Surrogate-model predictions for materials that may not exist

| Compound | Functional | Remark | Effective work function [eV] |
|---|---|---|---|
| MoTa on amorphous ZrO2 with 7 O/nm² between them | ML-r²SCAN | a learned potential made the glass; this method failed a lab check | 4.17 |
| crystalline V₃Hf–amorphous HfO₂ interface, with 4.5 interfacial O atoms per nm² | ML-r²SCAN | a learned potential made the glass; this method failed a lab check | 3.61 |
| crystalline HfTiN₂–amorphous HfSiO₄ interface | ML-r²SCAN | a learned potential made the glass; this method failed a lab check | 3.80 |
| Zr₃Sc–amorphous ZrO₂ interface | ML-r²SCAN | a learned potential made the glass; this method failed a lab check | 3.66 |
| crystalline Ti3ScC4 on amorphous SiO2 | ML-r²SCAN | a learned potential made the glass; this method failed a lab check | 3.62 |
| crystalline Zr₃HfN₄–amorphous Al₂O₃ interface | ML-r²SCAN | a learned potential made the glass; this method failed a lab check | 4.02 |
| Ni₃Co–amorphous HfO₂ interface | ML-r²SCAN | a learned potential made the glass; this method failed a lab check | 4.31 |
| ZrBi–amorphous HfO₂ interface | ML-r²SCAN | a learned potential made the glass; this method failed a lab check | 3.62 |
| ZnBi–amorphous SiO₂ interface | ML-r²SCAN | a learned potential made the glass; this method failed a lab check | 4.09 |
| crystalline RuTi on amorphous Al2O3 with 2 O/nm² between them | ML-r²SCAN | a learned potential made the glass; this method failed a lab check | 4.12 |
| Ru₃Re–amorphous SiO₂ interface | ML-r²SCAN | a learned potential made the glass; this method failed a lab check | 4.32 |
| Ca₃Hf–amorphous SiO₂ interface | ML-r²SCAN | a learned potential made the glass; this method failed a lab check | 2.99 |
| TiBe–amorphous ZrO₂ interface | ML-r²SCAN | a learned potential made the glass; this method failed a lab check | 3.81 |
| crystalline ZrC on amorphous Al2O3 with 2 O/nm² between them | ML-r²SCAN | a learned potential made the glass; this method failed a lab check | 3.54 |
| crystalline PtZn–amorphous HfO₂ interface, with 7 interfacial O atoms per nm² | ML-r²SCAN | a learned potential made the glass; this method failed a lab check | 5.47 |
| La3Pt on amorphous HfO2 with 7 O/nm² between them | ML-r²SCAN | a learned potential made the glass; this method failed a lab check | 3.36 |
| crystalline W3Sc on amorphous ZrO2 | ML-r²SCAN | a learned potential made the glass; this method failed a lab check | 3.71 |
| crystalline TiAlN₂–amorphous HfO₂ interface, with 7 interfacial O atoms per nm² | ML-r²SCAN | a learned potential made the glass; this method failed a lab check | 5.55 |
| YBa on amorphous SiO2 | ML-r²SCAN | a learned potential made the glass; this method failed a lab check | 2.81 |
| largely disordered CaTc–amorphous HfO₂ interface | ML-r²SCAN | a learned potential made the glass; this method failed a lab check | 3.34 |
| MgTc–amorphous Al₂O₃ interface | ML-r²SCAN | a learned potential made the glass; this method failed a lab check | 3.38 |
| Sb₃Si–amorphous HfO₂ interface | ML-r²SCAN | a learned potential made the glass; this method failed a lab check | 4.41 |
| crystalline Hf₃Ta–amorphous HfO₂ interface | ML-r²SCAN | a learned potential made the glass; this method failed a lab check | 3.59 |
| MgMn–amorphous ZrO₂ interface | ML-r²SCAN | a learned potential made the glass; this method failed a lab check | 3.51 |
| Ba₃Rh–amorphous Al₂O₃ interface | ML-r²SCAN | a learned potential made the glass; this method failed a lab check | 3.24 |
| Co₃Hf–amorphous HfO₂ interface | ML-r²SCAN | a learned potential made the glass; this method failed a lab check | 3.89 |
| crystalline CdN–amorphous ZrO₂ interface, with 4.5 interfacial O atoms per nm² | ML-r²SCAN | a learned potential made the glass; this method failed a lab check | 4.72 |
| crystalline TaAlN₂–amorphous Al₂O₃ interface, with 4.5 interfacial O atoms per nm² | ML-r²SCAN | a learned potential made the glass; this method failed a lab check | 4.25 |
| CrOs–amorphous HfO₂ interface, with 7 interfacial O atoms per nm² | ML-r²SCAN | a learned potential made the glass; this method failed a lab check | 4.83 |
| Nb₃Ga–amorphous ZrO₂ interface | ML-r²SCAN | a learned potential made the glass; this method failed a lab check | 3.98 |
| FeZr on amorphous HfO2 | ML-r²SCAN | a learned potential made the glass; this method failed a lab check | 3.51 |
| crystalline Zr₃MoN₄–amorphous HfO₂ interface | ML-r²SCAN | a learned potential made the glass; this method failed a lab check | 3.48 |